Values estimated by a neural network for possibly hypothetical materials.

ML-r2SCAN+rVV10 predicts that a trigonal Te(10-10)/orthorhombic TiSi(001) junction, lattice match 4 (remark: this method failed a lab check) has a work of separation of 1.46 J/m².
ML-r2SCAN+rVV10 gives a trigonal Ta<sub>2</sub>C(0001)/cubic Si(100) junction, lattice match 2 (remark: this method failed a lab check) a work of separation of 4.03 J/m².
ML-r2SCAN+rVV10 gives I-42d AgAlTe2(110) on P3121 Te(10-10) (remark: this method failed a lab check) a work of separation of 0.29 J/m².
ML-r2SCAN+rVV10 gives a rhombohedral GaF<sub>3</sub>(10-14)/β-Ba<sub>2</sub>TiO<sub>4</sub>(10-1) junction (remark: this method failed a lab check) a work of separation of 1.66 J/m².
ML-r2SCAN+rVV10 predicts that a hexagonal Pd<sub>2</sub>Si(0001)/cubic IrP<sub>3</sub>(100) junction (remark: this method failed a lab check) has a work of separation of 2.33 J/m².
ML-r2SCAN+rVV10 gives a γ-Bi<sub>2</sub>MoO<sub>6</sub>(120)/tetragonal NbO<sub>2</sub>(100) junction (remark: this method failed a lab check) a work of separation of 1.21 J/m².
ML-r2SCAN+rVV10 gives a cubic Sc<sub>3</sub>InN(110)/trigonal La<sub>2</sub>O<sub>3</sub>(0001) junction, lattice match 3 (remark: this method failed a lab check) a work of separation of 1.48 J/m².
ML-r2SCAN+rVV10 predicts that R-3c AlF3(11-20) on Ibam SiS2(010) (remark: this method failed a lab check) has a work of separation of 0.18 J/m².
ML-r2SCAN+rVV10 predicts that a rhombohedral NaInSe<sub>2</sub>(11-20)/orthorhombic BaCO<sub>3</sub>(101) junction (remark: this method failed a lab check) has a work of separation of 0.55 J/m².
ML-r2SCAN+rVV10 predicts that a L12 CuAu<sub>3</sub>(110)/trigonal BiPO<sub>4</sub>(10-10) junction (remark: this method failed a lab check) has a work of separation of 0.70 J/m².
ML-r2SCAN+rVV10 gives a cubic TiN(100)/orthorhombic CsCuO(010) junction (remark: this method failed a lab check) a work of separation of 0.36 J/m².
ML-r2SCAN+rVV10 gives a tetragonal BaO<sub>2</sub>(001)/hexagonal MoSe<sub>2</sub>(0001) junction (remark: this method failed a lab check) a work of separation of 0.37 J/m².
ML-r2SCAN+rVV10 predicts that Fd-3m YPt2(100) on Fm-3m HfB12(111) (remark: this method failed a lab check) has a work of separation of 4.31 J/m².
ML-r2SCAN+rVV10 gives Pnma P2O5(100) on P21/c ZrO2(11-1) (remark: this method failed a lab check) a work of separation of 0.43 J/m².
ML-r2SCAN+rVV10 predicts that a rock-salt TbN(100)/tetragonal BaAu<sub>2</sub>O<sub>4</sub>(110) junction (remark: this method failed a lab check) has a work of separation of 1.93 J/m².
ML-r2SCAN+rVV10 gives a cubic ZrMo<sub>2</sub>(100)/trigonal HfS<sub>2</sub>(0001) junction (remark: this method failed a lab check) a work of separation of 2.15 J/m².
ML-r2SCAN+rVV10 predicts that P-3m1 Rb2PtC2(10-10) on F-43m CdS(100), fit 2 (remark: this method failed a lab check) has a work of separation of 0.62 J/m².
ML-r2SCAN+rVV10 gives Fm-3m Pt(100) on I-4 Ti3Ge(110) (remark: this method failed a lab check) a work of separation of 5.64 J/m².
ML-r2SCAN+rVV10 gives R3c BaB2O4(11-20) on I41/amd HfSiO4(101) (remark: this method failed a lab check) a work of separation of 1.73 J/m².
ML-r2SCAN+rVV10 predicts that a MoSi2-type TaNi<sub>2</sub>(001)/tetragonal Ba<sub>2</sub>ZrO<sub>4</sub>(001) junction (remark: this method failed a lab check) has a work of separation of 1.35 J/m².
ML-r2SCAN+rVV10 gives an orthorhombic Sb<sub>2</sub>Se<sub>3</sub>(100)/rhombohedral AlF<sub>3</sub>(10-14) junction (remark: this method failed a lab check) a work of separation of 0.30 J/m².
ML-r2SCAN+rVV10 predicts that a tetragonal YSi<sub>2</sub>(103)/orthorhombic Gd<sub>3</sub>NbO<sub>7</sub>(100) junction (remark: this method failed a lab check) has a work of separation of 1.39 J/m².
ML-r2SCAN+rVV10 predicts that a tetragonal RbAgO(100)/cubic AlP(110) junction, lattice match 4 (remark: this method failed a lab check) has a work of separation of 0.64 J/m².
ML-r2SCAN+rVV10 predicts that a cubic Ir<sub>3</sub>Ge<sub>7</sub>(110)/hexagonal ZrNi<sub>3</sub>(0001) junction (remark: this method failed a lab check) has a work of separation of 3.35 J/m².